# Values estimated by a neural network for possibly hypothetical materials

crystal & symmetry & method & optical dielectric constant calculated with r2SCAN \\
\hline
Mg$_3$Y$_4$Sr$_3$O$_{12}$ & No. 155 & ML-DFT (r2SCAN) & 3.61 \\